Machine-learning estimates, not calculations

Crystal; Symmetry; Case; Theory; Migration barrier [eV]
BN; F-43m; Li migration by the vacancy mechanism, zinc-blende, on B's site, paired with a vacancy of B, charge -5; estimated r2SCAN; 3.01
zinc-blende ZnSe; F-43m, no. 216; Pd_i migration, q = 0; ML-estimated HSE06; 0.41